Estimates, from a fitted model

For each compound: ML-estimated elastic constant c11 [GPa]; ML-estimated total thermal conductivity [W/(m K)]; ML-estimated Debye temperature Θ_D [K]
K3Br7Se is 21.4, 0.52, 143
CErGe2Li2 is 165, 3.74, 369
B2MnO4 is 298, 9.5, 759
F3LiSr is 132, 3.51, 470
CsP2S8TbTl6 is 41.1, 0.382, 144
Zn0.98Hg0.02Se is 84, 7.1, 270
Al3Ag6AsS10 is 73, 0.304, 229
N0.9975P0.0025 is 2.77, 1.68, 81.0
Ni0.92Cu0.08 is 276, 137, 456
Ir6S10Zn is 238, 8.5, 331
Pt0.4Rh0.6 is 410, 105, 381
FI4Ta is 23.4, 0.71, 110
NiO3Pd is 312, 11.3, 471
AlSe3 is 27.7, 1.63, 188
Zr2Nb2Bi2Pt3Se4 is 147, 1.43, 185
AlRuYb is 176, 12.5, 246